Estimates for ideal, clean interfaces

Compound & Theory & Remark & Ideal work of separation [J m⁻²] \\
\hline
P-62m Yb3Si5(10-11) on Fm-3m LiCl(100) & ML-estimated r²SCAN+rVV10 & this method failed a lab check: work of separation & 0.53 \\
P-6m2 tungsten carbide (10-10) on a P6$_{2}$22 niobium disilicide (10-10) substrate & ML-estimated r²SCAN+rVV10 & - & 3.58 \\
Pm-3m YAg(110) on P6/mmm YCu5(0001) & ML-estimated r²SCAN+rVV10 & - & 2.79 \\
Fm-3m barium oxide (100) on a Fd-3m silicon(110) substrate & ML-estimated r²SCAN+rVV10 & - & 0.97 \\
I4/mmm SrGa$_{4}$(101) on a P4/nmm lanthanum fluorosulfide (001) substrate & ML-estimated r²SCAN+rVV10 & this method failed a lab check: work of separation & 0.75 \\
P6/mmm magnesium diboride (10-11) on a P6$_{3}$/mmc niobium gallium carbide (0001) substrate & ML-estimated r²SCAN+rVV10 & - & 4.16 \\
Fd-3m zinc thioaluminate (100) on a Fm-3m strontium oxide (100) substrate & ML-estimated r²SCAN+rVV10 & - & 0.75 \\
P4$_{2}$/mnm molybdenum dioxide (100) on a Pnma gadolinium scandate (110) substrate & ML-estimated r²SCAN+rVV10 & this method failed a lab check: work of separation & 1.54 \\
I4$_{1}$md niobium arsenide (103) on a Fd-3m silicon(111) substrate & ML-estimated r²SCAN+rVV10 & this method failed a lab check: work of separation & 2.04 \\
Cmcm scandium monosilicide (111) on a P-3m1 platinum diselenide (0001) substrate & ML-estimated r²SCAN+rVV10 & - & 1.01 \\
Pnnm platinum digermanide (010) on a P6$_{3}$/mmc boron nitride (0001) substrate & ML-estimated r²SCAN+rVV10 & this method failed a lab check: work of separation & 0.33 \\
Pm-3m Pd3Sn(110) on P63/mmc MoSe2(0001) & ML-estimated r²SCAN+rVV10 & this method failed a lab check: work of separation & 1.33 \\
P6$_{3}$/mmc palladium monotelluride (10-10) on a Pm-3m BaNbO$_{3}$(100) substrate & ML-estimated r²SCAN+rVV10 & - & 1.24 \\
Pt$_{3}$Sn(111)/Nb-terminated niobium diboride (0001) (aluminium diboride type) interface & ML-estimated r²SCAN+rVV10 & this method has passed no lab check, and failed one on pairs that react & 4.93 \\
Fm-3m LaP(100) on R-3m KNdS2(10-14) & ML-estimated r²SCAN+rVV10 & - & 1.11 \\
P2$_{1}$/m niobium triselenide (10-1) on a R-3m gallium germanium telluride (0001) substrate & ML-estimated r²SCAN+rVV10 & this method failed a lab check: work of separation & 0.23 \\